Crystal & Symmetry & Functional & Valence spin splitting coefficient α [eV Å] \\
\hline
K6IBr2Cl3 & No. 12 & ML-r2SCAN with spin–orbit coupling & 0.000 \\
AuNa2BrCl8 & No. 1 & ML-r2SCAN with spin–orbit coupling & 0.129 \\
MoCa2SrN4 & No. 61 & ML-r2SCAN with spin–orbit coupling & 0.000 \\
Mg3P4O13 & No. 15 & ML-r2SCAN with spin–orbit coupling & 0.000 \\
Li7CdB7H14O8 & P-1 & ML-r2SCAN with spin–orbit coupling & 0.000 \\
RhBiCl6 & No. 5 & ML-r2SCAN with spin–orbit coupling & 0.154 \\
LuSb3Te6 & No. 149 & ML-r2SCAN with spin–orbit coupling & 0.800 \\
C9H4N3OSTl & No. 14 & ML-r2SCAN with spin–orbit coupling & 0.000 \\